Estimates for ideal, clean interfaces

Within estimated r2SCAN+rVV10, the interface between AgMg(110) and SiO2(110) (rutile type) (remark: this method failed a lab check: a work of adhesion's change between two substrates) is found to have an ideal work of separation of 1 J m⁻².
Ni3Se2(01-12) (R32) grown on LuPd(110) (Pm-3m) was studied in estimated r2SCAN+rVV10, where its ideal work of separation equals 2.1 J m⁻².
TaS3(10-2) (P21/m) grown on Ni3P(110) (I-4) was studied in estimated r2SCAN+rVV10, where its ideal work of separation equals 0.9 J m⁻².
InGaO3(0001) (P63/mmc) grown on Ag2SeO4(001) (Fddd) was studied in estimated r2SCAN+rVV10, where its ideal work of separation equals 1 J m⁻².
VTc(111) (Pm-3m) grown on Y3TaO7(110) (C2221) was studied in estimated r2SCAN+rVV10 (remark: this method failed a lab check: work of separation), where its ideal work of separation equals 2.1 J m⁻².
Within estimated r2SCAN+rVV10, InGaN2(010) (Pmc21) [wurtzite (10-10)] grown on CaO2(001) (I4/mmm) is found to have an ideal work of separation of 1 J m⁻².
NdHg(110) (Pm-3m) grown on CuI(110) (F-43m) was studied in estimated r2SCAN+rVV10 (remark: this method failed a lab check: work of separation), where its ideal work of separation equals 1.1 J m⁻².
Within estimated r2SCAN+rVV10, Os(10-10) (P63/mmc) grown on RbSmO2(10-11) (R-3m) (remark: this method failed a lab check: work of separation) is found to have an ideal work of separation of 1.3 J m⁻².